| Compound | Symmetry | Method | Elastic stiffness constant C<sub>13</sub> [GPa] |
|---|---|---|---|
| Al<sub>3</sub>Co<sub>8</sub>Ni<sub>4</sub>Si | #166 | ML-r2SCAN | 102 |
| Pd<sub>6</sub>SnTi | #123 | ML-r2SCAN | 145 |
| Y5Ag2Ga | I4/mcm | ML-r2SCAN | 50 |
| Zr3TiZn8 | R3m | ML-r2SCAN | 67 |
| PSSr<sub>3</sub> | #11 | ML-r²SCAN+rVV10 | 21 |
| Ba<sub>3</sub>Ga<sub>2</sub>Pd<sub>4</sub> | #12 | ML-r2SCAN | 36 |
| Cu<sub>2</sub>In<sub>2</sub>La | #139 | ML-r2SCAN | 69 |
| Al<sub>2</sub>FeLu | #8 | ML-r2SCAN | 48 |
| FeMnO<sub>2</sub> | #122 | ML-r²SCAN+U | 111 |
| Ir<sub>7</sub>Ni<sub>49</sub>Sc<sub>24</sub> | #166 | ML-r2SCAN | 111 |
| As<sub>3</sub>Ga<sub>5</sub>S<sub>3</sub> | #25 | ML-r2SCAN | 35 |
| Co<sub>2</sub>Ga<sub>3</sub>Ru | #123 | ML-r2SCAN | 133 |
| B<sub>4</sub>Hf<sub>3</sub>Mo | #6 | ML-r2SCAN | 120 |
| YRuGe3 | I4mm | ML-r2SCAN | 83 |
| AgNiCu2 | R3m | ML-r2SCAN | 94 |
| RhSb2As3 | Cc | ML-r²SCAN+rVV10 | 52 |
| CuPt<sub>4</sub>Sb<sub>3</sub> | #5 | ML-r²SCAN+rVV10 | 111 |
| Tb4Mn3Cr3Si10 | P4/mnc | ML-r2SCAN | 45 |
| Mg<sub>3</sub>RuY<sub>4</sub> | #41 | ML-r2SCAN | 32 |
| RhZn<sub>5</sub>Zr<sub>6</sub> | #71 | ML-r2SCAN | 89 |
| B<sub>7</sub>Ca<sub>9</sub>Cl<sub>2</sub>Na<sub>5</sub>O<sub>21</sub> | #1 | ML-r2SCAN | 52 |
| CsHoHgTe3 | Cmcm | ML-r²SCAN+rVV10 | 11 |
| BeMgSn2As4 | I-4 | ML-r2SCAN | 45 |
| HgIrPdS<sub>5</sub>Zn | #107 | ML-r2SCAN | 71 |